Output of a DFT surrogate for materials that may not exist

| Formula | Functional | Remark | per-atom formation energy [eV per atom] |
|---|---|---|---|
| amorphous Si0.61Al0.27Zr0.12O0.75N0.75 | ML-r²SCAN+rVV10 | a learned potential made the glass | -2.09 |